Calculated results with some random noise added

HfZrO4 in Pc, Sr at a site normally held by Hf as a nearest neighbour of the N-on-O substitution, an ordered alloy by approximate HSE06 => thermodynamic +2/+1 level above the valence band 1.87 eV
alpha-quartz SiO2, nearest-neighbour pair of a single Hf atom replacing Si and N on the O sublattice by approximate HSE06 => position of the +2/+1 level above the VBM 1.07 eV